Estimates for ideal, clean interfaces

TiSi₂ (001) (Cmcm)/Y₂Si₂O₇ (010) (C2/m) interface by surrogate r2SCAN+rVV10 (remark: this method failed a lab check: work of separation) -> separation work 0.86 J m-2
InSb (110) (F4̄3m)/Ag₂O (110) (Pn3̄m) interface by surrogate r2SCAN+rVV10 -> separation work 1.46 J m-2
PtSe₂ (0001) (P3̄m1)/6H SiC (0001)A interface by surrogate r2SCAN+rVV10 (remark: this method failed a lab check: work of separation) -> separation work 0.91 J m-2
SrTl (110) (Pm3̄m)/ZnGa₂O₄ (110) (Fd3̄m) interface by surrogate r2SCAN+rVV10 (remark: this method failed a lab check: work of separation) -> separation work 1.52 J m-2
Mg₂Sn (110) (Fm3̄m)/Cu₂ZnSiTe₄ (110) (I4̄2m) interface by surrogate r2SCAN+rVV10 -> separation work 0.81 J m-2
Sb₂Se₃ (100) (Pnma)/SiSe₂ (110) (Ibam) interface by surrogate r2SCAN+rVV10 -> separation work 0.17 J m-2
YAg (110) (Pm3̄m)/IrSi (101) (Pnma) interface by surrogate r2SCAN+rVV10 -> separation work 2.98 J m-2
P-3m1 La2O3(0001) on I41/a SrZnF4(112) by surrogate r2SCAN+rVV10 -> separation work 1.46 J m-2
InS (100) (Pnnm)/CaCd₂Sb₂ (0001) (P3̄m1) interface by surrogate r2SCAN+rVV10 -> separation work 0.44 J m-2
Ir (001)–ZnF₂ (110) (rutile structure) interface by surrogate r2SCAN+rVV10 (remark: this method failed a lab check: a work of adhesion's change between two substrates) -> ideal work of separation (W_sep) 0.8 J m-2
WC (112̄0) (P6̄m2)/GaN (112̄0) (P6₃mc) interface by surrogate r2SCAN+rVV10 (remark: this method failed a lab check: work of separation) -> separation work 3.04 J m-2
LaSeF (0001) (P6₃/mmc)/CaZn₂P₂ (101̄1) (P3̄m1) interface by surrogate r2SCAN+rVV10 -> separation work 0.73 J m-2
Th₃P₄ (110) (I4̄3d)/ThSe₂ (101) (Pnma) interface by surrogate r2SCAN+rVV10 -> separation work 1.27 J m-2
Si₂N₂O (110) (Cmc2₁)/BAs (110) (F4̄3m) interface by surrogate r2SCAN+rVV10 -> separation work 1.83 J m-2
Co₂MnGa (100) (Fm3̄m)/Sc₅Ge₃ (101̄0) (P6₃/mcm) interface by surrogate r2SCAN+rVV10 -> separation work 3.78 J m-2
YRh₂ (100) (Fd3̄m)/NdN (100) (Fm3̄m) interface by surrogate r2SCAN+rVV10 (remark: this method failed a lab check: work of separation) -> separation work 2.4 J m-2
Fm-3m Rb2Se(110) on F-43m BeS(110) by surrogate r2SCAN+rVV10 -> separation work 0.38 J m-2
Cmc21 Sr2Nb2O7(010) on Pnma Ca2SiO4(100) by surrogate r2SCAN+rVV10 -> separation work 1 J m-2
Mo₅Si₃ (101) (I4/mcm)/CaCl₂ (010) (Pnnm) interface by surrogate r2SCAN+rVV10 (remark: this method failed a lab check: work of separation) -> separation work 0.88 J m-2
Cu (111) (Fm3̄m)/Sc₃InN (110) (Pm3̄m) interface by surrogate r2SCAN+rVV10 -> separation work 2.27 J m-2
Fm-3m Cs2TeBr6(100) on P4/nmm NdOCl(001) by surrogate r2SCAN+rVV10 -> separation work 0.21 J m-2
P63/mmc Ti2GaC(0001) on P6/mmm HfB2(10-11) by surrogate r2SCAN+rVV10 -> separation work 4.23 J m-2
Sc (0001)–WSi₂ (101) (molybdenum disilicide structure) interface by surrogate r2SCAN+rVV10 (remark: this method has passed no lab check, and failed one on pairs that react) -> ideal work of separation (W_sep) 3.93 J m-2
Ru (0001) (P6₃/mmc)/KBiS₂ (112̄0) (R3̄m) interface by surrogate r2SCAN+rVV10 (remark: this method failed a lab check: work of separation) -> separation work 1.91 J m-2
Co (110) (Fm3̄m)/BaSiF₆ (101̄0) (R3̄m) interface by surrogate r2SCAN+rVV10 (remark: this method failed a lab check: work of separation) -> separation work 0.32 J m-2
CsN₃ (110) (I4/mcm)/YCuS₂ (001) (Pnma) interface by surrogate r2SCAN+rVV10 -> separation work 0.41 J m-2
AuZn (100) (Pm3̄m)/ScSb (100) (Fm3̄m) interface by surrogate r2SCAN+rVV10 -> separation work 1.46 J m-2
Ti₅Si₃ (0001) (P6₃/mcm)/Ir (111) (Fm3̄m) interface by surrogate r2SCAN+rVV10 -> separation work 5.21 J m-2
Pm-3m CoAl(110) on P-3m1 Ta2C(0001) by surrogate r2SCAN+rVV10 -> separation work 5.04 J m-2
Ni₂B (101) (I4/mcm)/La₂O₂S (011̄1) (P3̄m1) interface by surrogate r2SCAN+rVV10 (remark: this method failed a lab check: work of separation) -> separation work 1.8 J m-2
LaRh (001) (Cmcm)/HoAuSn (110) (F4̄3m) interface by surrogate r2SCAN+rVV10 (remark: this method failed a lab check: work of separation) -> separation work 2.26 J m-2
Im-3m Cr(110) on F-43m ZnTe(111)B by surrogate r2SCAN+rVV10 (remark: this method failed a lab check: work of separation) -> separation work 1.73 J m-2